ML-r2SCAN and r2SCAN+rVV10 predicts that FrPaBr6 [R-3m] has an electronic permittivity of 3.36.
ML-DFT-r2SCAN gives Ac4Be3O9 [R3] an electronic permittivity of 3.85.
ML-r2SCAN+U and HSE06 predicts that BaHfTiO₅ [#143] has an electronic permittivity of 4.06.
ML-DFT-HSE06 gives ScMo2(BO3)3 [Pbca] an electronic permittivity of 3.78.
ML-r2SCAN+U and HSE06 gives Ag₂TiMnO₄ [#10] an electronic permittivity of 5.94.
ML-DFT-r2SCAN gives PdSi₃C₄ [#31] an electronic permittivity by r2SCAN of 9.2.
ML-DFT-r2SCAN predicts that Al₁₅Zn₁₂P₄PdO₄₆ [#2] has an electronic permittivity by r2SCAN of 3.59.
ML-HSE06, on the structure from r2SCAN+U gives CaYCrTiO₆ [#128] an electronic permittivity of 4.81.
ML-r2SCAN and HSE06 gives Ba₂Fe₂OSe₂F₂ [#139] an electronic permittivity of 4.68.
ML-DFT-HSE06 gives La₂NaCuO₂Te₂ [#115] an electronic permittivity of 6.20.
ML-DFT-r2SCAN predicts that AgAlTi₂O₆ [#12] has an electronic permittivity of 4.44.
ML-DFT-HSE06 gives MgZn₂GaN₃ [#160] an electronic permittivity of 5.79.
ML-DFT-r2SCAN predicts that CsCaAsO₄ [#5] has an electronic permittivity of 2.64.
ML-DFT-HSE06 predicts that Ba5W3O14 [Cc] has an electronic permittivity of 3.97.
ML-DFT-r2SCAN predicts that CsAcO₂ [#166] has an electronic permittivity by r2SCAN of 3.76.
ML-DFT-r2SCAN predicts that Al(SH)S [Cmc21] has an electronic permittivity by r2SCAN of 4.55.